A fitted model's guesses

compound	space group	case	theory	result
KYAl8Sb4Te8	Cm	(001) surface	ML-r²SCAN+rVV10	ionization potential (IP) 3.09 eV
tetragonal LaSc$_2$Al	P4/mmm	-	ML-HSE06	estimated bandgap energy 0.00 eV